Estimates from a network trained on simulations for known or invented materials.

Formula  Symmetry  Case  Method  Work function [eV]
monoclinic Bi$_3$La$_4$O(010) slab  P2/c, no. 13  -  ML-r²SCAN+rVV10  3.20
Ca8Zn2In12Ga3Pb15  R3  (10-11) surface  ML-DFT (r2SCAN)  3.85